Properties predicted by machine learning:

ML-r²SCAN gives CsCdTiF7 in Cmcm a hole mass of 7.5 m_e.
ML-r²SCAN predicts that Ba3Al2F12 in P2_1/c, No. 14 has a hole mass of 26.3 m_e.
ML-r²SCAN gives LuScO3 in P63cm a hole mass of 2.87 m_e.
ML-r²SCAN predicts that BaNi4Pt3Se4S4 in P-1 has a hole mass of 1.76 m_e.